Machine-learning estimates, not calculations

With ML-r²SCAN+rVV10, we obtain for the Ti$_{3}$O(10$\bar{1}$0)/BeO(0001)A interface (remark: this method failed a lab check: work of separation) a work of separation of 1.9 J/m².
Calculations on the RuAl(100)/ScSi(010) interface with ML-r²SCAN+rVV10 yield a work of separation of 4.37 J/m².
With ML-r²SCAN+rVV10, we obtain for the Pd(111)/SrH$_{2}$(001) interface (remark: this method failed a lab check: work of separation) a work of separation of 2.12 J/m².
With ML-r²SCAN+rVV10, we obtain for the TaNi$_{2}$(112)/TaSi$_{2}$(10$\bar{1}$0) interface a work of separation of 4.58 J/m².